Rough figures, taken from calculations and perturbed at random.

According to approximate DFT (r2SCAN), the E_m in the (0 0 1) plane for migration of the Hf interstitial in hexagonal lanthanum sesquioxide (P-3m1, No. 164, doubly positive, unpaired electrons: 2) (remark: The lowest form's or the saddle's largest moves, in the smaller cell and then in HSE06, add up to over 0.8 Å, so HSE06's value is less sure) equals about 1.78 eV.
The approximate DFT (r2SCAN) data give the lowest obtained energy ΔE_min at 3.85 Å defect spacing and charge +1, measured from the closest-pair configuration for Ge replacing Al adjacent to Ga replacing Al (Ge_Al–Ga_Al) in sapphire (aluminum(III) oxide) as about -0.07 eV.
In the approximate hybrid DFT (HSE06) description of Ti replacing Hf adjacent to C replacing O (Ti_Hf–C_O) in monoclinic hafnium(IV) oxide (P2_1/c, No. 14) (remark: C_O–Ti_Hf(+6) may not be converged), the (6+/4+) defect level below the bottom of the conduction band is 3.88 eV.
The approximate DFT (r2SCAN) functional places the 3D migration energy E_m (upper bound) for migration of the Cr interstitial in ordered ferroelectric hafnium zirconate (Pc, No. 7, triply positive, unpaired electrons: 3) at about 3.94 eV.
The approximate r²SCAN+rVV10 with HSE06 band edges result for the hole barrier height of Pd3P2S8(0001) contacted by Ag(111) (remark: this method failed a lab check: a barrier's change between two metals on one substrate) is about 1.78 eV.
Using approximate r²SCAN (VASP, on a learned potential's structure, mesh ang: 32), we find that the E_seg per defect for a Σ3(112) grain boundary in Ir with B in hole 1 and S for its roomy atom and Si for its tight atom is about -1.0 eV.
System: migration of the K interstitial in wurtzite zinc monoxide (P6_3mc, No. 186, singly positive); functional: approximate DFT (r2SCAN); 3D migration energy E_m (upper bound): 0.9 eV.
Approximate DFT (r2SCAN) | an O vacancy defect adjacent to Si replacing Ge (Vac_O–Si_Ge) in rutile germanium(IV) oxide (P4_2/mnm, No. 136) | lowest obtained energy ΔE_min at 3.45 Å defect spacing and charge +2, measured from the closest-pair configuration | about 0.39 eV
The short answer is that the approximate r²SCAN with HSE06 band edges electron barrier height for Si(001) contacted by TiSi2 (remark: this method failed its lab check) is 0.39 eV.
Based on approximate DFT (r2SCAN), the work of separation W_sep without relaxation for crystalline Ag3Ru on amorphous Al2O3 with 2 O/nm² between them (remark: a learned potential made the glass) is estimated at 2.0 J/m2.
With approximate hybrid DFT (HSE06), the (2+/+) defect level above the top of the valence band for an interstitial H atom adjacent to Mg replacing Si (H_i–Mg_Si) in low quartz (silicon(IV) oxide) (remark: the host may rearrange around Mg_Si–H_i(+2); the host may rearrange around Mg_Si–H_i(+1)) is 0.3 eV.
With approximate hybrid DFT (HSE06), the (2-/4-) defect level below the bottom of the conduction band for P replacing Si adjacent to B replacing Si (P_Si–B_Si) in sinoite (disilicon dinitride oxide) (remark: some electrons of B_Si–P_Si(-4) may be the host's own; B_Si–P_Si(-4) may not be converged; the host may rearrange around B_Si–P_Si(-4)) is about 0.58 eV.
Applied to N on O's site next to Sr on Hf's site in monoclinic HfO2 (P21/c), approximate DFT (r2SCAN) gives the lowest obtained energy ΔE_min at 3.84 Å defect spacing and charge -3, measured from the closest-pair configuration as about -0.6 eV.
Note that the approximate DFT (r2SCAN) 3D migration energy E_m (upper bound) for migration of the W interstitial in polar orthorhombic hafnium(IV) oxide (Pca2_1, No. 29, doubly positive) is 3.99 eV.
Approximate DFT (r2SCAN) binding energy of the complex ((B_Ge–B_Ge)[2-] from B_Ge[-] + B_Ge[-], positive = bound) for B on Ge's site next to B on Ge's site in diamond-cubic Ge (Fd-3m): -0.38 eV.
The band offset VBM(MoS2) − VBM(Bi2MoO6) that approximate r²SCAN+rVV10 with HSE06 band edges assigns to the rhombohedral MoS2(0001)/Bi2MoO6(100) heterojunction is about 1.96 eV.
For the rhombohedral Al2O3(0001)/cubic GeTe(111) heterojunction, the approximate r²SCAN+rVV10 with HSE06 band edges band offset CBM(Al2O3) − CBM(GeTe) is 3.8 eV.
The segregation energy with respect to a bulk site for the Ga-doped a-Ti0.50(Si,Ge)0.50/Si0.5Ge0.5 contact stack (sample 3, dopant substituted for Ge at site 13 of the amorphous film, local environment of 8 Ti and 1 Si), according to approximate HSE06 (VASP, unrelaxed, k points: 2), is about -0.20 eV.
